These calculated values have been blurred a little, so none is exact.

For reference, the approximate HSE06 interface segregation energy with respect to a bulk-like site in Si0.75Ge0.25 for Ga in place of Ge or Si at the interface of Si on Si0.75Ge0.25(001) (1.66×10¹⁴ per cm²) (remark: the alloy is an ordered stand-in) is about 0.09 eV.
The interface segregation energy with respect to a bulk-like site in Si0.5Ge0.5 for substitutional In on Ge or Si sites at the Si0.5Ge0.5/Si(111) interface (at a coverage of 0.65 × 10¹⁴ atoms cm⁻²) (remark: the alloy is an ordered stand-in), according to approximate r2SCAN, is about 0.07 eV.
Based on approximate r2SCAN, the interface segregation energy with respect to a bulk-like site in GaSb for Be replacing Ga at the interface between InAs and the GaSb(001) substrate (at a coverage of 1.33 × 10¹⁴ atoms cm⁻²) is estimated at 0.0 eV.
The value we adopt for the approximate r2SCAN interface segregation energy E_seg with respect to bulk Ge of the Ge/Si(110) heterostructure with an interfacial Ge or Si atom replaced by In (at a coverage of 0.8 × 10¹⁴ atoms cm⁻²) is -0.04 eV.
In approximate r2SCAN, the interface segregation energy with respect to a bulk-like site in In0.5Ga0.5P associated with a substitutional S impurity (As or P site) at the In0.5Ga0.5P/GaAs(001) interface (at a coverage of 0.78 × 10¹⁴ atoms cm⁻²) is 0.0 eV.
Note that the approximate r2SCAN interface segregation energy E_seg with respect to bulk Ge for substitutional Be on Ge or Si sites at the Si0.5Ge0.5/Ge(001) interface (at a coverage of 0.78 × 10¹⁴ atoms cm⁻²) (remark: the alloy is an ordered stand-in) is about 0.09 eV.
Our approximate r2SCAN estimate of the interface segregation energy with respect to a bulk-like site in GaAs for a substitutional Be impurity (Ga or In site) at the In0.25Ga0.75As/GaAs(001) interface (at a coverage of 0.78 × 10¹⁴ atoms cm⁻²) is about -0.01 eV.
The short answer is that the approximate HSE06 interface segregation energy with respect to a bulk-like site in In0.25Ga0.75N for a substitutional Sc impurity (Ga or In site) at the In0.25Ga0.75N/GaN(0001) interface (at a coverage of 2.85 × 10¹⁴ atoms cm⁻²) (remark: a nearly equal site gives another shift) is about 0.02 eV.
